Output of a DFT surrogate (not simulated directly).

Crystal	Theory	Remark	n-SBH [eV]
HfN(100)/monolayer GaTe	ML-r²SCAN+rVV10 with HSE06 band edges	this method failed a lab check	0.39